Estimated by a model fitted to DFT

1. Cmcm ZrSi2(010) on Fd-3m Ca2Ta2O7(100): ML-r²SCAN+rVV10 (remark: this method failed a lab check: work of separation) work of interfacial separation 1.61 J m-2
2. BN(0001) [P63/mmc]/SnTe(100) [Fm-3m] interface: ML-r²SCAN+rVV10 work of interfacial separation 0.32 J m-2
3. ZrRh3(100) [Pm-3m]/Bi4Te3(10-11) [R-3m] interface: ML-r²SCAN+rVV10 (remark: this method failed a lab check: work of separation) work of interfacial separation 2.81 J m-2
4. YPd3(111) [Pm-3m]/HfSiS(001) [P4/nmm] interface: ML-r²SCAN+rVV10 work of interfacial separation 1.44 J m-2
5. Fm-3m Pd(100) on Fd-3m MgAl2O4(110): ML-r²SCAN+rVV10 (remark: this method failed a lab check: work of separation) work of interfacial separation 1.37 J m-2
6. SiC(110) [F-43m]/Na2Te(110) [Fm-3m] interface: ML-r²SCAN+rVV10 work of interfacial separation 0.87 J m-2
7. Fd-3m LiZn(100) on I4/mmm Rb2HgO2(001): ML-r²SCAN+rVV10 (remark: this method failed a lab check: work of separation) work of interfacial separation 0.71 J m-2
8. Pd(111) on Ta2C(01−11) (anti-CdI2 structure): ML-r²SCAN+rVV10 (remark: this method has passed no lab check, and failed one on pairs that react) work of separation (WoS) 4.31 J m-2